{"formula": "SbTe4C2N", "sg": "P212121, #19", "xc": "ML-r2SCAN+rVV10", "shear modulus [GPa]": 8}
{"formula": "Mg0.8125Zn0.1875Te/Mg0.875Hg0.125Te interface, coherently strained to (110)-oriented InSb", "xc": "ML-HSE06 + SOC", "remark": "this method failed a lab check", "electron barrier from the first layer into the second [eV]": -0.2}